{"compound": "CuLaCaSi3", "space_group": "Cmm2", "system": "migration of the silicon vacancy, path: the easiest", "method": "ML-r²SCAN on a learned potential's paths", "activation energy for migration [eV]": 0.93}
{"compound": "Ca4Se3", "space_group": "Pnnm", "system": "Se_i diffusion, path: the easiest", "method": "ML-HSE06 on a learned potential's paths", "activation energy for migration [eV]": 0.78}